Estimates from a network trained on simulations:

ML-r2SCAN meta-GGA run on Ag2Pa4S11 in Cc finished: total (electronic + ionic) dielectric constant = 29.9
ML-r²SCANh run on Nb2VCdGaO10 in P2 finished: total (electronic + ionic) dielectric constant = 36.3
ML-HSE06+D3 run on CuCo2GaTe4 in I-42m finished: total (electronic + ionic) dielectric constant = 11.8
ML-r²SCAN and r²SCAN+rVV10 run on NaAcSiSe4 in Amm2 finished: total (electronic + ionic) dielectric constant = 11.6
ML-r2SCAN meta-GGA run on Ca5Cr2N7 in P-1 finished: total (electronic + ionic) dielectric constant = 15.8
ML-r²SCAN and r²SCAN+rVV10 run on K4PdP2S8 in P-1 finished: total (electronic + ionic) dielectric constant = 7.1
ML-r²SCAN+U and PBEsol+U run on CaHg2O2 in C2/c finished: total (electronic + ionic) dielectric constant = 13.8
ML-r²SCANh run on Ca3AlZn7SeNO9 in Pmc2_1 finished: total (electronic + ionic) dielectric constant = 10.5
ML-PBEsol+U run on CaPO4 in P1 finished: total (electronic + ionic) dielectric constant = 8.1
ML-r2SCAN meta-GGA run on CsYZnO3 in Cmcm finished: total (electronic + ionic) dielectric constant = 12.2
ML-HSEsol run on Hg3In2Se2Cl4 in C2/m finished: total (electronic + ionic) dielectric constant = 13.4
ML-r2SCAN meta-GGA run on Li2TeO3 in C2/c finished: total (electronic + ionic) dielectric constant = 6.22
ML-r²SCAN+U and HSE06 run on FeAlSi4O11 in P1 finished: total (electronic + ionic) dielectric constant = 4.48
ML-r2SCAN meta-GGA run on Ba3MgSc4Cd3O13 in P6_3/m finished: total (electronic + ionic) dielectric constant = 18.6
ML-r²SCANh run on SrCaO2 in Pnma finished: total (electronic + ionic) dielectric constant = 14.7
ML-r2SCAN meta-GGA run on FeSi2 in Cmce finished: total (electronic + ionic) dielectric constant = 38.5
ML-r2SCAN meta-GGA run on SrCaGe2P4 in F-43m finished: total (electronic + ionic) dielectric constant = 16.7
ML-r²SCAN+rVV10 run on CaB2S4 in Cc finished: total (electronic + ionic) dielectric constant = 10.2
ML-r²SCAN+U and HSE06 run on VO(SO4) in P4 finished: total (electronic + ionic) dielectric constant = 7.6
ML-HSE06 hybrid DFT run on Ag3Sc(PO4)2 in Pmmm finished: total (electronic + ionic) dielectric constant = 13.4
ML-r2SCAN meta-GGA run on Cu4Ti3Ge3O16 in P1 finished: total (electronic + ionic) dielectric constant = 15.8
ML-r²SCAN+U, with HSE06's ε∞ run on NaBe2AlO4 in R-3m finished: total (electronic + ionic) dielectric constant = 7.7
ML-r2SCAN meta-GGA run on Sr2GaO2(LaO3) in Imma finished: total (electronic + ionic) dielectric constant = 24.1
ML-r2SCAN meta-GGA run on Sr2SnO4 in I4/mmm finished: total (electronic + ionic) dielectric constant = 24.9
ML-r2SCAN meta-GGA run on TbGaO3 in Pnma finished: total (electronic + ionic) dielectric constant = 18.5
ML-r2SCAN meta-GGA run on BaLaNbO5 in Amm2 finished: total (electronic + ionic) dielectric constant = 28.8
ML-HSEsol run on MgZn3S4 in I-42m finished: total (electronic + ionic) dielectric constant = 7.7
ML-r2SCAN meta-GGA run on CaAs2O6 in Aea2 finished: total (electronic + ionic) dielectric constant = 9.9
ML-r²SCAN and r²SCAN+rVV10 run on Y2ZrSe5 in Pnma finished: total (electronic + ionic) dielectric constant = 19.4
ML-r2SCAN meta-GGA run on BaBe2O4 in I41/a finished: total (electronic + ionic) dielectric constant = 10.9
ML-r²SCAN and r²SCAN+rVV10 run on TiSnO3 in P2_1/c finished: total (electronic + ionic) dielectric constant = 32.8
ML-HSEsol run on ZnSb2O6 in R3 finished: total (electronic + ionic) dielectric constant = 11.9